Estimates, from a fitted model

For each compound: ML-estimated band gap E_g [electron volts]; ML-estimated modulus of rigidity [GPa]; ML-estimated Young's modulus [GPa]
InP0.2Sb0.8 = 0.24 24 59
CrP2S6Tl = 1.46 13 31.6
As18Cs12In17P3 = 0.90 16 38.6
Bi2Cs2MgTe5 [Pnma, no. 62] = 0.58 12 29.3
PrSCl = 2.94 32 79
Cs0.6K2.4Bi2Br9 = 2.62 6.7 17.0
Sn0.8Co0.2O2 = 2.96 90 236
In6SnTe10 = 0.95 13 32.9
LaO17Sb4TmV2 = 2.66 61 154
Al0.5Y0.5N = 3.69 72 189
Sb2SeBr2O11 = 3.59 19 47.8
Mg0.6Cu2.4LiSn2O6 = 2.10 53 133
Mn0.92Pd0.08F2 = 6.81 30 79
Ba3Te2Se = 3.14 20 49.8
Ba0.08Mg3.92As2S = 1.73 35 84
AsSbSr3 = 1.18 23 57